Estimates for ideal, clean interfaces

We ran ML-r2SCAN+rVV10 on Nb2Se3(10-1) covered by LiGa(110) and found that its work of separation is 0.77 J/m². We ran ML-r2SCAN+rVV10 on PbF2(110) covered by CoAl(110) (remark: this method failed a lab check: work of separation) and found that its work of separation is 1.24 J/m².